Calculated results with some random noise added

Compound  Space group  Case  Theory  Remark  Result
zinc-blende ZnSe  -  interstitial Mn diffusion, +1 charge state, unpaired electrons: 4  approximate DFT-r2SCAN  -  3D migration barrier 0.51 eV
BeO  P63mc  Fe migration by the interstitial mechanism, wurtzite, charge 0, unpaired electrons: 2  approximate DFT-r2SCAN  -  migration barrier within the (0 0 1) plane 0.49 eV
zinc-blende AlAs  -  interstitial Sn diffusion, neutral  approximate DFT-HSE06  -  3D migration barrier 0.85 eV
θ-Al2O3  -  v_O-mediated F_O diffusion, +3 charge state  approximate DFT-r2SCAN  The guest and the vacancy have formal charges of one sign, so they may repel, and be kept together only by the definition  migration energy along [0 1 0] 1.87 eV
Ni  Fm-3m  Mg migration by the vacancy mechanism, fcc, on Ni's site, paired with a vacancy of Ni  approximate DFT-r2SCAN  -  3D migration barrier 1.17 eV
monoclinic ZrO2  -  interstitial Sb diffusion, -1 charge state  approximate DFT-r2SCAN  -  migration barrier within the (1 0 0) plane 1.17 eV
β-Si3N4  -  interstitial Be diffusion, +2 charge state  approximate DFT-HSE06  -  migration energy along [0 0 1] 1.19 eV
diamond-cubic Si  -  interstitial Ti diffusion, +1 charge state, unpaired electrons: 3  approximate DFT-r2SCAN  -  3D migration barrier 2.16 eV
TiO2  I41/amd  Zr migration by the vacancy mechanism, anatase, on Ti's site, paired with a vacancy of Ti, charge -4  approximate DFT-r2SCAN  The r2SCAN search in 96 sites also met a path whose top is at only about 2.0 eV  3D migration barrier 2.63 eV
bulk 2H-WSe2  -  interstitial Be diffusion, +2 charge state  approximate DFT-r2SCAN  -  migration barrier within the (0 0 1) plane 0.84 eV
wurtzite ZnO  -  interstitial K diffusion, +1 charge state  approximate DFT-HSE06  -  migration barrier within the (0 0 1) plane 0.26 eV
CdTe  F-43m  Si migration by the vacancy mechanism, zinc-blende, on Cd's site, paired with a vacancy of Cd, charge 0  approximate DFT-r2SCAN  -  3D migration barrier 2.01 eV